Calculated results with some random noise added

* polar orthorhombic HfO2, empty Hf lattice site next to Ti substituting for Hf: approximate HSE06 (remark: Ti_Hf–v_Hf(-4) may not be converged; Ti_Hf–v_Hf(-5) may not be converged; Ti_Hf–v_Hf can rearrange into a lower defect) position of the -4/-5 level above the VBM 5.04 eV